Estimated by a model fitted to DFT

compound, space group, system, theory, remark, transition level ε(2+/0) measured from the VBM [eV]
anatase TiO2, I41/amd, Cl on O's site next to La on Ti's site, ML-estimated HSE06, shallow levels aren't counted, 1.26